A fitted model's guesses for possibly hypothetical materials (not first-principles results).

When non-crystalline Sb0.27Se0.49S0.24 is calculated with ML-r2SCAN+rVV10 (remark: a learned potential made the glass), the mass density (ρ) is 4.5 g/cm^3.